Estimates from a network trained on simulations for possibly hypothetical materials (not calculations):

Calculations on the Td-MoTe2/α-In2Se3 monolayer (tetrahedral In down) contact with ML-r2SCAN+rVV10 yield an unrelaxed separation energy per unit area of 0.24 J/m^2.

With ML-r2SCAN+rVV10 with HSE06 band edges, we obtain for P21/m ZrTe3(001) on Pmc21 AlGaN2(010) [wurtzite (10-10)] (remark: this method failed a lab check) a ΦBn of 2.80 eV.

Calculations on triclinic VCu3Si8Pt12 in P1 with ML-r²SCAN yield a G-modulus of 66 GPa.

Calculations on Nb3OLa5 in C2/m with ML-r2SCAN+U yield a B0 of 53 GPa.